Estimated by a model fitted to DFT

Within ML-predicted r²SCAN+rVV10, CsAuCl3 (112) [I4/mmm] grown on BaAgSb (10-10) [P6_3/mmc] is found to have a work of separation of 1.1 J/m^2.
Within ML-predicted r²SCAN+rVV10, RuAl (110) [Pm-3m] grown on Pt3Si (110) [C2/m] is found to have a work of separation of 4.1 J/m^2.
Within ML-predicted r²SCAN+rVV10, Na(110) on NbO(110) (niobium monoxide structure) (remark: this method has passed no lab check, and failed one on pairs that react) is found to have a work of separation of 1.2 J/m^2.
Ta2Si (211) [I4/mcm] grown on VH2 (111) [Fm-3m] was studied in ML-predicted r²SCAN+rVV10, where its work of separation equals 3.4 J/m^2.
Within ML-predicted r²SCAN+rVV10, CoPt (100) [P4/mmm] grown on Cu (110) [Fm-3m] is found to have a work of separation of 3.7 J/m^2.
PrCd (110) [Pm-3m] grown on LaRh2 (111) [Fd-3m] was studied in ML-predicted r²SCAN+rVV10, where its work of separation equals 2.4 J/m^2.
Within ML-predicted r²SCAN+rVV10, Pmmn TaNi3(010) on I-4 Ni3P(110) is found to have a work of separation of 4.3 J/m^2.
Cu2GeTe3 (121) [Imm2] grown on K2Se (111) [Fm-3m] was studied in ML-predicted r²SCAN+rVV10 (remark: this method failed a lab check: work of separation), where its work of separation equals 0.5 J/m^2.
Within ML-predicted r²SCAN+rVV10, Co2Si (001) [Pnma] grown on CuS (0001) [P6_3/mmc] is found to have a work of separation of 2.2 J/m^2.
Within ML-predicted r²SCAN+rVV10, YRh2 (100) [Fd-3m] grown on ScB2 (11-20) [P6/mmm] is found to have a work of separation of 4.1 J/m^2.
PtSi (100) [Pnma] grown on CaAgP (0001) [P-62m] was studied in ML-predicted r²SCAN+rVV10 (remark: this method failed a lab check: work of separation), where its work of separation equals 1.7 J/m^2.
Within ML-predicted r²SCAN+rVV10, Re (10-10) [P6_3/mmc] grown on Co (100) [Fm-3m] is found to have a work of separation of 4.6 J/m^2.
Within ML-predicted r²SCAN+rVV10, P63/mmc Hf(0001) on P6/mmm SrPd5(10-10) is found to have a work of separation of 5 J/m^2.
Within ML-predicted r²SCAN+rVV10, Cu (110) [Fm-3m] grown on Ca2Nb2O7 (110) [Fd-3m] (remark: this method failed a lab check: work of separation) is found to have a work of separation of 0.9 J/m^2.
Within ML-predicted r²SCAN+rVV10, AgSbF6 (100) [Ia-3] grown on RuSb2 (101) [Pnnm] is found to have a work of separation of 1 J/m^2.
Within ML-predicted r²SCAN+rVV10, Nb2GaC (0001) [P6_3/mmc] grown on HoTl (111) [Pm-3m] is found to have a work of separation of 3.2 J/m^2.
Within ML-predicted r²SCAN+rVV10, Nb4N5 (001) [I4/m] grown on AuSn (10-11) [P6_3/mmc] is found to have a work of separation of 1.3 J/m^2.
R-3m SrNiF6(11-20) on P63mc BeO(11-20) was studied in ML-predicted r²SCAN+rVV10, where its work of separation equals 0.8 J/m^2.
Within ML-predicted r²SCAN+rVV10, I41md NbAs(101) on P4/mmm CoPt(101) is found to have a work of separation of 3.2 J/m^2.
CaMg2Bi2 (10-11) [P-3m1] grown on GaPO4 (0001) [P3_121] was studied in ML-predicted r²SCAN+rVV10, where its work of separation equals 2 J/m^2.
Within ML-predicted r²SCAN+rVV10, K (110)/Mo2N (100) (remark: this method has passed no lab check, and failed one on pairs that react) is found to have a work of separation of 0.9 J/m^2.
FeS2 (100) [Pa-3] grown on Rh2O3 (001) [Pbcn] was studied in ML-predicted r²SCAN+rVV10, where its work of separation equals 1.7 J/m^2.
Within ML-predicted r²SCAN+rVV10, Nb2C (011) [Pnma] grown on Al2O3 (100) [C2/m] (remark: this method failed a lab check: work of separation) is found to have a work of separation of 1 J/m^2.
Within ML-predicted r²SCAN+rVV10, Li (110)/baddeleyite-structured ZrO2 (001) (remark: this method failed a lab check: a work of adhesion's change between two substrates) is found to have a work of separation of 1.5 J/m^2.
Cmcm ZrSi(001) on I4/mmm In(101) was studied in ML-predicted r²SCAN+rVV10, where its work of separation equals 1.7 J/m^2.
P-3m1 Ta2C(01-11) on Fm-3m La(111) was studied in ML-predicted r²SCAN+rVV10, where its work of separation equals 2.7 J/m^2.
Within ML-predicted r²SCAN+rVV10, Co2MnSi (211) [Fm-3m] grown on GeS (100) [Pnma] (remark: this method failed a lab check: work of separation) is found to have a work of separation of 1.5 J/m^2.
P4/mmm BaNb4O6(100) on Fm-3m Ir(100) was studied in ML-predicted r²SCAN+rVV10, where its work of separation equals 4.5 J/m^2.
LaMg2 (110) [Fd-3m] grown on CdSnAs2 (110) [I-42d] was studied in ML-predicted r²SCAN+rVV10 (remark: this method failed a lab check: work of separation), where its work of separation equals 2.1 J/m^2.
Ti (10-11) [P6_3/mmc] grown on SrZnF4 (112) [I4_1/a] was studied in ML-predicted r²SCAN+rVV10 (remark: this method failed a lab check: work of separation), where its work of separation equals 2.2 J/m^2.
Within ML-predicted r²SCAN+rVV10, CoSn2 (110) [I4/mcm] grown on SrTiO3 (100) [Pm-3m] (remark: this method failed a lab check: work of separation) is found to have a work of separation of 0.8 J/m^2.
Y4C5 (110) [Pbam] grown on ZrO2 (111) [P2_1/c] was studied in ML-predicted r²SCAN+rVV10 (remark: this method failed a lab check: work of separation), where its work of separation equals 1.7 J/m^2.